Estimates, from a fitted model

For each compound: ML-estimated volume per atom [Å³]; ML-estimated bulk modulus [gigapascals]
Ga2Na4Ge8O21: 12.62, 76
H4SOCl6: 18.85, 9
CdH6Ga6IBrO3: 17.22, 25
Ir3PrP2 [C2/m, monoclinic]: 16.12, 200
Sr3H2Sn: 26.4, 31
Bi5Ca2BrO9: 17.71, 47
Zn3P4H8N2Cl4O12 [P2_1/c, monoclinic]: 12.52, 30
BiAs (bismuth arsenide): 28.1, 44